Predictions of a model fitted to DFT for materials that may not exist (not simulated directly):

PtTe/1L HfSe₂ contact
functional: ML-r2SCAN+rVV10
unrelaxed work of separation: 0.29 J/m²

NbC(100)/1L SnS₂ contact
functional: ML-r2SCAN+rVV10
unrelaxed work of separation: 1.09 J/m²

monolayer WS2 on Bi(0001)
functional: ML-r2SCAN+rVV10
unrelaxed work of separation: 0.28 J/m²

Cd(10-10)/1L PdSe₂ contact
functional: ML-r2SCAN+rVV10
unrelaxed work of separation: 0.51 J/m²

CoSi₂(110)/1L GaTe contact
functional: ML-r2SCAN+rVV10
unrelaxed work of separation: 0.65 J/m²

Ti₃C₂Cl₂/1L Sb₂Te₃ contact
functional: ML-r2SCAN+rVV10
unrelaxed work of separation: 0.22 J/m²

Tl(10-10)/1L InSe contact
functional: ML-r2SCAN+rVV10
unrelaxed work of separation: 0.36 J/m²

ZrC(100)/1L InSe contact
functional: ML-r2SCAN+rVV10
unrelaxed work of separation: 0.48 J/m²

monolayer TiS3 on Ti2CCl2
functional: ML-r2SCAN+rVV10
unrelaxed work of separation: 0.28 J/m²

Cd(10-10)/1L ZrS₃ contact
functional: ML-r2SCAN+rVV10
unrelaxed work of separation: 0.40 J/m²

HfN(100)/1L SnS contact
functional: ML-r2SCAN+rVV10
unrelaxed work of separation: 1.93 J/m²

monolayer MoSi2N4 on PdBi2
functional: ML-r2SCAN+rVV10
unrelaxed work of separation: 0.31 J/m²

monolayer MoS2 on NiAl(110)
functional: ML-r2SCAN+rVV10
unrelaxed work of separation: 0.82 J/m²

Mo(111)/1L MoSSe (Se side down) contact
functional: ML-r2SCAN+rVV10
unrelaxed work of separation: 1.58 J/m²

monolayer GaTe on TaN(100)
functional: ML-r2SCAN+rVV10
unrelaxed work of separation: 1.34 J/m²

monolayer MoSi2N4 on Pd(110)
functional: ML-r2SCAN+rVV10
unrelaxed work of separation: 0.75 J/m²

PdBi₂/1L MoSSe (S side down) contact
functional: ML-r2SCAN+rVV10
unrelaxed work of separation: 0.40 J/m²

monolayer PtSe2 on NbS2
functional: ML-r2SCAN+rVV10
unrelaxed work of separation: 0.32 J/m²

Ru(10-11)/1L PtSe₂ contact
functional: ML-r2SCAN+rVV10
unrelaxed work of separation: 2.15 J/m²

ZrSiSe/1L GaSe contact
functional: ML-r2SCAN+rVV10
unrelaxed work of separation: 0.26 J/m²

RhTe₂/1L ZrNCl contact
functional: ML-r2SCAN+rVV10
unrelaxed work of separation: 0.22 J/m²

Sb(01-12)/1L MoSi₂N₄ contact
functional: ML-r2SCAN+rVV10
unrelaxed work of separation: 0.31 J/m²

monolayer Bi2Te3 on 1T-TaSe2
functional: ML-r2SCAN+rVV10
unrelaxed work of separation: 0.27 J/m²

Td-WTe₂/1L GaSe contact
functional: ML-r2SCAN+rVV10
unrelaxed work of separation: 0.23 J/m²